Crystal	Space group	Method	Elastic tensor component C13 [GPa]
BaCa2IrO5	Immm	ML-DFT (r2SCAN)	77
LaMgMnAl	Cmc2₁, No. 36	ML-DFT (r2SCAN)	30
Sc14ZrZn	P-6m2	ML-DFT (r2SCAN)	33
TbRbS₂	P6₃/mmc, No. 194	ML-DFT (r2SCAN)	26
TiNbF	Cm, No. 8	ML-r2SCAN+rVV10	46
LaAlTi₂N₄	Imma, No. 74	ML-DFT (r2SCAN)	119
MnIrP₂	P312, No. 149	ML-DFT (r2SCAN)	98
Ba₆PtO₅	C2/m, No. 12	ML-DFT (r2SCAN)	45